Estimates for ideal, clean interfaces

hexagonal Be(0001) on tetragonal BaHCl(001) / ML-r²SCAN+rVV10 (remark: this method failed a lab check: work of separation) / work of separation: 0.4 J/m²
Fm-3m SrO(100) on P4/nmm PbClF(001) / ML-r²SCAN+rVV10 / work of separation: 0.3 J/m²
monoclinic TiS3(001) on tetragonal Ba2ZrS4(001) / ML-r²SCAN+rVV10 / work of separation: 0.3 J/m²
cubic TaN(100) on cubic SiGe(110) / ML-r²SCAN+rVV10 (remark: this method failed a lab check: work of separation) / work of separation: 2 J/m²
Fd-3m ZrW2(110) on P3221 SiO2(10-10) / ML-r²SCAN+rVV10 (remark: this method failed a lab check: work of separation) / work of separation: 3.3 J/m²
Pm-3m SrHg(110) on P-3m1 La2O2S(0001) / ML-r²SCAN+rVV10 (remark: this method failed a lab check: work of separation) / work of separation: 0.7 J/m²
Fm-3m GeTe(111) on Pnma SrV2O6(100) / ML-r²SCAN+rVV10 / work of separation: 0.4 J/m²
R-3m KSmS2(10-14) on F-43m AlSb(110) / ML-r²SCAN+rVV10 / work of separation: 0.5 J/m²
Na(110) on In2O3(01−12) (corundum structure) / ML-r²SCAN+rVV10 (remark: this method failed a lab check: a work of adhesion's change between two substrates) / work of separation: 1.3 J/m²
orthorhombic ZrGe2(010) on tetragonal Mn2Au(001) / ML-r²SCAN+rVV10 / work of separation: 2.9 J/m²
cubic Au(110) on orthorhombic Co2Si(001) / ML-r²SCAN+rVV10 / work of separation: 2.8 J/m²
Fe(110) deposited on CeO2(110) / ML-r²SCAN+rVV10 (remark: this method failed a lab check: a work of adhesion's change between two substrates) / work of separation: 1.9 J/m²
tetragonal FePd(101) on tetragonal Nb3B2(111) / ML-r²SCAN+rVV10 / work of separation: 4.2 J/m²
hexagonal HfB2(0001) on tetragonal Mo2B(001) / ML-r²SCAN+rVV10 / work of separation: 6 J/m²
Y(0001) deposited on InTaO4(−111) / ML-r²SCAN+rVV10 (remark: this method failed a lab check: a work of adhesion's change between two substrates) / work of separation: 3.6 J/m²
cubic LiZn(110) on monoclinic SrNb2O6(010) / ML-r²SCAN+rVV10 (remark: this method failed a lab check: work of separation) / work of separation: 1.2 J/m²
rhombohedral TlBiTe2(0001) on monoclinic PbTi3O7(101) / ML-r²SCAN+rVV10 / work of separation: 0.4 J/m²
orthorhombic LaRh(001) on cubic CoAl(100) / ML-r²SCAN+rVV10 / work of separation: 3.8 J/m²
Immm K2PtS2(001) on Cmc21 Y3GaO6(110) / ML-r²SCAN+rVV10 / work of separation: 0.9 J/m²
AgMg(110) deposited on HfC(001) / ML-r²SCAN+rVV10 (remark: this method has passed no lab check, and failed one on pairs that react) / work of separation: 1.7 J/m²
P63/mmc AuSn(0001) on P63/mmc Ru(10-10) / ML-r²SCAN+rVV10 / work of separation: 3.4 J/m²
cubic TbAs(100) on orthorhombic Nb2B3(010) / ML-r²SCAN+rVV10 / work of separation: 2.4 J/m²
cubic Ca2Nb2O7(110) on cubic CuCl(110) / ML-r²SCAN+rVV10 / work of separation: 0.5 J/m²
Ta(110) deposited on WB(112) / ML-r²SCAN+rVV10 (remark: this method has passed no lab check, and failed one on pairs that react) / work of separation: 5.2 J/m²
cubic YPt3(110) on rhombohedral CaSnO3(10-14) / ML-r²SCAN+rVV10 (remark: this method failed a lab check: work of separation) / work of separation: 2 J/m²
cubic ZrRu(100) on tetragonal Gd2BiO2(001) / ML-r²SCAN+rVV10 / work of separation: 3.2 J/m²
P213 PdGa(110) on P4132 Nb3Al2C(110) / ML-r²SCAN+rVV10 / work of separation: 3.5 J/m²
cubic ThO2(110) on cubic Ca3SnO(110) / ML-r²SCAN+rVV10 / work of separation: 1.5 J/m²
F-43m CuCl(111)A on P-3m1 Ag2BaS2(0001) / ML-r²SCAN+rVV10 / work of separation: 0.4 J/m²
Pd(001) deposited on TiSi(210) / ML-r²SCAN+rVV10 (remark: this method has passed no lab check, and failed one on pairs that react) / work of separation: 4.2 J/m²
cubic SrZrO3(100) on cubic LiF(100) / ML-r²SCAN+rVV10 / work of separation: 1.1 J/m²
cubic CdSe(110) on rhombohedral InF3(10-14) / ML-r²SCAN+rVV10 / work of separation: 0.9 J/m²